{"compound": "YCuP2S6", "space_group": "No. 4", "method": "ML-r²SCAN", "remark": "without LO-TO splitting", "highest optical phonon frequency at Γ [cm-1]": 616}